Rough figures, taken from calculations and perturbed at random

{"formula": "ferroelectric orthorhombic hafnium dioxide", "case": "pair made of a substitutional carbon impurity at the oxygen site and hydrogen at an interstitial site (C_O–Hᵢ)", "xc": "approximate HSE06 hybrid DFT", "(3+/+) thermodynamic transition level above the valence band edge [eV]": 2.53}